| Crystal | Functional | Specific interface energy γi [J/m2] |
|---|---|---|
| O-terminated diamond(100) contacted by CoGa3 | ML-r2SCAN meta-GGA | -2.16 |
| aluminum arsenide (001) contacted by NbIr | ML-r2SCAN meta-GGA | 1.01 |
| germanium(111) contacted by platinum digermanide | ML-r2SCAN meta-GGA | 0.69 |
| In2AsP(001) contacted by NbCr2 | ML-r2SCAN meta-GGA | 0.28 |
| Y2C on Ge(110) | ML-r2SCAN meta-GGA | -1.08 |
| InAlAs2(001) contacted by pentatantalum trisilicide | ML-r2SCAN meta-GGA | 1.28 |
| SiGe(100) contacted by lutetium diboride | ML-r2SCAN meta-GGA | 1.25 |
| silicon(110) contacted by nickel monophosphide, with segregated Sb | ML-r2SCAN meta-GGA | 1.09 |
| diamond(100) contacted by yttrium monosulfide | ML-r2SCAN meta-GGA | 3.87 |
| Yb on 4H-SiC(0001) | ML-r2SCAN meta-GGA | 1.08 |
| indium phosphide (100) contacted by WIr | ML-r2SCAN meta-GGA | 0.86 |
| c-BN(110) contacted by lutetium monosilicide | ML-r2SCAN meta-GGA | 2.77 |
| gallium phosphide (100) contacted by trivanadium silicide | ML-r2SCAN meta-GGA | 0.46 |
| TaCr2 on ZnO(0001) | ML-r2SCAN meta-GGA | -1.29 |
| Cd2SeTe(001) contacted by Ca2In | ML-r2SCAN meta-GGA | -2.33 |
| O-terminated diamond(100) contacted by palladium monogermanide | ML-r2SCAN meta-GGA | -1.03 |
| InAlAs2(001) contacted by LaRh2 | ML-r2SCAN meta-GGA | -0.18 |
| F-terminated diamond(111) contacted by pentatitanium trisilicide | ML-r2SCAN meta-GGA | -3.73 |
| α-Ga2O3(11-20) contacted by Zr3Cu4Si2 | ML-r2SCAN meta-GGA | -3.27 |
| LaIr2 on ZnO(0001) | ML-r2SCAN meta-GGA | -2.61 |
| 4H-SiC(0001) contacted by PdGa | ML-r2SCAN meta-GGA | 1.76 |
| 6H-SiC(0001) contacted by dititanium nitride | ML-r2SCAN meta-GGA | 1.70 |
| O-terminated diamond(100) contacted by ZrRu2 | ML-r2SCAN meta-GGA | -3.91 |
| SiGe(110) contacted by PtSn | ML-r2SCAN meta-GGA | 0.49 |
| gallium arsenide (110) contacted by iridium ditelluride | ML-r2SCAN meta-GGA | 0.63 |
| zinc oxide (0001) contacted by Zr5Si3 | ML-r2SCAN meta-GGA | -2.87 |
| SiGe(100) contacted by Mo3Ge | ML-r2SCAN meta-GGA | 1.32 |
| HfSi on diamond(001) | ML-r2SCAN meta-GGA | 3.61 |
| La5Si3 on diamond(001) | ML-r2SCAN meta-GGA | 3.43 |
| cadmium telluride (001) contacted by platinum silicide | ML-r2SCAN meta-GGA | 0.76 |
| Cu on InAlP2(001) | ML-r2SCAN meta-GGA | 0.93 |
| NbRh on Si(111), with segregated Pd | ML-r2SCAN meta-GGA | -0.65 |